README: all listed values are machine-learned estimates of what the stated method would give and should not be cited as calculations or measurements. Some random noise has been added.

For a complex of the O monovacancy and the P-on-Sc substitution at nearest-neighbour separation in bixbyite Sc2O3, we find the estimated HSE06 neutral binding energy (referenced to the two isolated neutral defects, positive if pairing is favoured) to be 0.9 eV.
The estimated HSE06 value of the pair stabilization energy (energy saved by combining two neutral defects into a neutral complex) for a complex of the Au-on-Al substitution and C occupying one N site at nearest-neighbour separation in AlN (P63mc) is 2.4 eV.
For reference, the estimated HSE06 complex binding energy (sum of the two neutral formation energies minus that of the neutral pair) for a single Mn atom replacing N directly beside Cl on the O sublattice in orthorhombic Si2N2O is 4.19 eV.
Entry for one Li atom in place of a host Al atom and one Be atom in place of a host Al atom on neighbouring sites in Al2O3 (R-3c) (remark: all defects neutral): estimated HSE06 pairwise binding energy = -0.80 eV.
Going by estimated HSE06, the pairing energy (isolated neutral defects minus neutral pair, positive if bound) for a single Pt interstitial as a nearest neighbour of O on the P sublattice in zinc-blende GaP should be about 0.8 eV.
Estimated HSE06 | monolayer WSe2 with one As atom in place of a host W atom sitting right next to one Zr atom in place of a host W atom | binding energy (separated minus paired, all defects neutral) | about 1.2 eV
For a system consisting of a defect pair in rutile TiO2 with the Se-on-O substitution next to interstitial Mo, the estimated HSE06 pairing energy (isolated neutral defects minus neutral pair, positive if bound) is 0.60 eV.
The entry for GaP (F-43m) with a single Cr interstitial sitting right next to a single Zn interstitial (remark: all defects neutral) records the estimated HSE06 defect-defect binding energy as 0.9 eV.
The binding energy (neutral pair relative to its separate neutral parts, positive if bound) for one Mn atom in an interstitial position next to the Sc_i defect in polar orthorhombic HfO2, according to estimated HSE06, is 0.7 eV.
The entry for Mn at an interstitial site immediately neighbouring substitutional Y on the Ga site in zinc-blende GaSb records the estimated HSE06 binding energy (separated minus paired, all defects neutral) as 0.91 eV.
Question: For the nearest-neighbour configuration of a vacant S site and the Hf adatom in monolayer MoS2, what is the binding energy (neutral pair relative to its separate neutral parts, positive if bound) in estimated HSE06? Answer: about 2.74 eV.
With exchange and correlation described by estimated HSE06, the defect-pair binding energy for the nearest-neighbour configuration of substitutional Ag on the Be site and an interstitial S atom in wurtzite BeO (remark: all defects neutral) is 2.5 eV.
If estimated HSE06 is used for wurtzite AlN with one As atom in place of a host N atom sitting right next to the As_N substitutional defect, the resulting neutral-pair binding energy is 0.20 eV.
Estimated HSE06 puts the pair binding strength (energy by which the neutral pair lies below its separate neutral constituents) for a single Ag interstitial immediately neighbouring N occupying one O site in SnO2 (P42/mnm) at 2.44 eV.
